Surrogate-model predictions

3C-silicon carbide, pair made of Na in an interstitial position and N in an interstitial position by surrogate HSE06 hybrid DFT -> pair binding energy for p-type limit, E$_F$ = E$_v$ (positive if bound) -0.13 eV
low quartz (silicon dioxide), pair made of Si-site Nb and Si-site Hf by ML-estimated HSE06 hybrid DFT -> pair binding energy for Hf$_\text{Si}$ (q = 0) + Nb$_\text{Si}$ (q = +1) ⇌ (Hf$_\text{Si}$-Nb$_\text{Si}$) (q = +1) (positive if bound) 0.13 eV